Neural-network predictions for materials that may not exist

Task: estimate the ML-r²SCAN with HSE06 band edges result for Oᵢ in Y₂Hf₃O₁₂ (Pba2, orthorhombic) (remark: further charges may be stable).
Answer: (0/+1) donor level above the valence band 1.04 eV

Q: What does ML-r²SCAN+rVV10 give for amorphous Ge30As9Te61 (remark: a learned potential made the glass)?
A: The Young modulus is 22.0 GPa.

Q: What does ML-DFT-r2SCAN give for neutral V_In in BiIn₃O₆ (Pca2₁, orthorhombic) (In-rich)?
A: The formation energy is 6.02 eV.

Q: What does ML-DFT-HSE06 give for La₄W₃MoO₁₄ (C2/m, monoclinic)?
A: The electronic dielectric constant is 5.86.

Q: What does ML-r²SCAN with HSE06 band edges give for N_Se in Dy₃CuGeSe₇ (P6₃, hexagonal) (in the growth that favours it most) (remark: further charges may be stable)?
A: The defect formation energy at mid-gap is 2.24 eV.

Task: estimate the ML-r²SCAN+rVV10 result for CuZn(110) on HfSiO4(101) (zircon structure) (remark: this method failed a lab check).
Answer: work of separation (WoS) 1.11 J m⁻²

Q: What does ML-r²SCAN+rVV10 with HSE06 band edges give for Cs vacancy in CsDyS2 (R-3m) (in the growth that favours it most) (remark: further charges may be stable)?
A: The defect formation energy at mid-gap is 0.00 eV.

Task: estimate the ML-DFT-r2SCAN result for NaGa₃Ge (102) (P4/mmm, tetragonal).
Answer: workfunction 3.81 eV